Neural-network predictions for real and hypothetical materials.

Calculations on a V<sub>S</sub>[0] center in La<sub>3</sub>AlCrS<sub>7</sub> (P6<sub>3</sub>) (S-rich chemical potentials) with ML-r2SCAN+rVV10 yield a defect formation energy of 3.58 eV. Calculations on Zr<sub>2</sub>Cr<sub>4</sub>Ga<sub>3</sub>C<sub>3</sub> (C2/c) with ML-r2SCAN yield an estimated band gap of 0.00 eV. Calculations on a NbSe<sub>2</sub> contact to ML TiS<sub>3</sub> with ML-r2SCAN+rVV10 with HSE06 band edges (remark: this method failed a lab check) yield an electron barrier of 0.85 eV. Calculations on the (011) surface plane of KYMgTe<sub>3</sub> (Cmcm) (from the bulk band edges) with ML-r2SCAN+rVV10 yield an ionization potential of 5.10 eV.